Surrogate-model predictions

{"formula": "FeB-type TiB(001)/matlockite-type BaHCl(001)", "xc": "estimated r2SCAN+rVV10", "remark": "this method failed a lab check: work of separation", "ideal work of separation (W_sep) [J m⁻²]": 0.89}
{"formula": "I-42d AgGaTe2(110) on P213 FeSi(110)", "xc": "estimated r2SCAN+rVV10", "ideal work of separation (W_sep) [J m⁻²]": 1.79}
{"formula": "I-42d CuAlSe2(101) on Fddd SrN6(113)", "xc": "estimated r2SCAN+rVV10", "ideal work of separation (W_sep) [J m⁻²]": 0.74}
{"formula": "delafossite PtCoO₂(011̄2)/tetragonal MoSi₂(101)", "xc": "estimated r2SCAN+rVV10", "ideal work of separation (W_sep) [J m⁻²]": 2.82}
{"formula": "P63/mcm Zr5Si3(0001) on P-3m1 CaMg2Sb2(0001)", "xc": "estimated r2SCAN+rVV10", "remark": "this method failed a lab check: work of separation", "ideal work of separation (W_sep) [J m⁻²]": 2.4}
{"formula": "monoclinic Co₂Al₉(101)/trigonal PtS₂(0001)", "xc": "estimated r2SCAN+rVV10", "remark": "this method failed a lab check: work of separation", "ideal work of separation (W_sep) [J m⁻²]": 1.48}
{"formula": "P2/c InNbO4(010) on R-3 ZnPtF6(01-12)", "xc": "estimated r2SCAN+rVV10", "ideal work of separation (W_sep) [J m⁻²]": 0.89}
{"formula": "P-6m2 TaN(10-11) on F-43m CdS(110)", "xc": "estimated r2SCAN+rVV10", "remark": "this method failed a lab check: work of separation", "ideal work of separation (W_sep) [J m⁻²]": 2.46}
{"formula": "P4/mmm FePd(101) on Pmmn Cu3Sn(001)", "xc": "estimated r2SCAN+rVV10", "ideal work of separation (W_sep) [J m⁻²]": 2.53}
{"formula": "hexagonal Hf₂S(0001)/cubic ScAl₃(111)", "xc": "estimated r2SCAN+rVV10", "ideal work of separation (W_sep) [J m⁻²]": 3.2}
{"formula": "cubic LaS(100)/tetragonal Mo₃B₂(201)", "xc": "estimated r2SCAN+rVV10", "ideal work of separation (W_sep) [J m⁻²]": 1.91}
{"formula": "Pm-3m ScPt(110) on R3m NiS(11-20)", "xc": "estimated r2SCAN+rVV10", "ideal work of separation (W_sep) [J m⁻²]": 2.22}
{"formula": "cubic ZrRu(100)/tetragonal FeF₂(110)", "xc": "estimated r2SCAN+rVV10", "remark": "this method failed a lab check: work of separation", "ideal work of separation (W_sep) [J m⁻²]": 3.01}
{"formula": "tetragonal CuAl₂(101)/orthorhombic V₂B₃(010)", "xc": "estimated r2SCAN+rVV10", "ideal work of separation (W_sep) [J m⁻²]": 3.93}
{"formula": "cubic ZrRu(100)/cubic Sc₃InN(110)", "xc": "estimated r2SCAN+rVV10", "ideal work of separation (W_sep) [J m⁻²]": 3.27}
{"formula": "R-3m Sr3V2O8(0001) on P-3m1 CaO2H2(0001)", "xc": "estimated r2SCAN+rVV10", "ideal work of separation (W_sep) [J m⁻²]": 0.78}
{"formula": "cubic ZrMo₂(110)/body-centered cubic Li(110)", "xc": "estimated r2SCAN+rVV10", "ideal work of separation (W_sep) [J m⁻²]": 2.08}
{"formula": "Pm-3m HoRh(110) on P63mc PbI2(0001) [4H polytype]", "xc": "estimated r2SCAN+rVV10", "remark": "this method failed a lab check: work of separation", "ideal work of separation (W_sep) [J m⁻²]": 0.96}
{"formula": "cubic HoTe(100)/tetragonal Ba₂SnO₄(001)", "xc": "estimated r2SCAN+rVV10", "remark": "this method failed a lab check: work of separation", "ideal work of separation (W_sep) [J m⁻²]": 1.09}
{"formula": "Pm-3m LaZn(110) on P-3m1 Sb2Te(0001)", "xc": "estimated r2SCAN+rVV10", "ideal work of separation (W_sep) [J m⁻²]": 1.28}
{"formula": "inverse perovskite Ti₃InN(110)/cubic PbSe(100)", "xc": "estimated r2SCAN+rVV10", "remark": "this method failed a lab check: work of separation", "ideal work of separation (W_sep) [J m⁻²]": 2.58}
{"formula": "Fe2P-type Pd₂Si(101̄0)/tetragonal Co₂B(110)", "xc": "estimated r2SCAN+rVV10", "ideal work of separation (W_sep) [J m⁻²]": 4.23}
{"formula": "cubic C(100)/cubic RuS₂(100)", "xc": "estimated r2SCAN+rVV10", "ideal work of separation (W_sep) [J m⁻²]": 3.33}
{"formula": "tetragonal Nb₄N₅(001)/tetragonal HgCdTe₂(100) [zincblende (110)]", "xc": "estimated r2SCAN+rVV10", "remark": "this method failed a lab check: work of separation", "ideal work of separation (W_sep) [J m⁻²]": 0.67}
{"formula": "trigonal SnSe₂(0001)/β-BaO₂H₂(001)", "xc": "estimated r2SCAN+rVV10", "ideal work of separation (W_sep) [J m⁻²]": 0.38}
{"formula": "cubic RhSi(100)/tetragonal NbP(001)", "xc": "estimated r2SCAN+rVV10", "ideal work of separation (W_sep) [J m⁻²]": 4.41}
{"formula": "Cmcm NiB(010) on R3m GeTe(11-20)", "xc": "estimated r2SCAN+rVV10", "remark": "this method failed a lab check: work of separation", "ideal work of separation (W_sep) [J m⁻²]": 1.33}
{"formula": "Pm-3m CuAu3(100) on I4/mcm Zr2Ni(101)", "xc": "estimated r2SCAN+rVV10", "ideal work of separation (W_sep) [J m⁻²]": 3.83}
{"formula": "hexagonal Tc(101̄0)/TaN(101̄0) (P6̄m2)", "xc": "estimated r2SCAN+rVV10", "ideal work of separation (W_sep) [J m⁻²]": 3.06}
{"formula": "hexagonal SrAg₅(101̄0)/α-Ga(100)", "xc": "estimated r2SCAN+rVV10", "ideal work of separation (W_sep) [J m⁻²]": 1.64}
{"formula": "cubic AuZn(100)/tetragonal TmOI(001)", "xc": "estimated r2SCAN+rVV10", "remark": "this method failed a lab check: work of separation", "ideal work of separation (W_sep) [J m⁻²]": 0.57}
{"formula": "Pnma NiSi(011) on Pnma Sr2Ge(100)", "xc": "estimated r2SCAN+rVV10", "remark": "this method failed a lab check: work of separation", "ideal work of separation (W_sep) [J m⁻²]": 1.8}